crystal & symmetry & functional & result \\
\hline
monoclinic SnRbClF2 & No. 8 & ML-r²SCAN+rVV10 & vibrational Helmholtz energy A_vib at 298 K -36 meV/atom \\
orthorhombic Ga8Sn3Y3 & No. 71 & ML-DFT (r2SCAN) & rms Fermi velocity ⟨v_F²⟩^(1/2) 6.5 ×10⁵ m/s \\